Estimated by a model fitted to DFT

When tetragonal Ta₂Si(211) grown on tetragonal Fe₂B(211) is calculated with surrogate r²SCAN+rVV10, the interfacial work of separation is 4.51 J m-2. We ran surrogate r²SCAN+rVV10 on tetragonal ZrO₂(001) grown on monoclinic Cu₂SiS₃(010) and found that its interfacial work of separation is 0.78 J m-2. We ran surrogate r²SCAN+rVV10 on orthorhombic Pd₂B(010) grown on orthorhombic AuSn₄(110) and found that its interfacial work of separation is 2.14 J m-2. When trigonal Ta₂C(0001) grown on hexagonal ZnO(0001)B is calculated with surrogate r²SCAN+rVV10 (remark: this method failed a lab check: work of separation), the interfacial work of separation is 4.11 J m-2. When hexagonal MgB₂(101̄0) grown on zircon-type ZrSiO₄(110) is calculated with surrogate r²SCAN+rVV10 (remark: this method failed a lab check: work of separation), the interfacial work of separation is 1.8 J m-2. When P63/mcm Hf5Si3(10-10) on P4/nmm CaHCl(001) is calculated with surrogate r²SCAN+rVV10 (remark: this method failed a lab check: work of separation), the interfacial work of separation is 0.65 J m-2. We ran surrogate r²SCAN+rVV10 on orthorhombic MoP₂(111) grown on tetragonal TaP(001) and found that its interfacial work of separation is 4.39 J m-2. We ran surrogate r²SCAN+rVV10 on I41md NbAs(001) on Pm-3m LaMg(111) and found that its interfacial work of separation is 3.05 J m-2.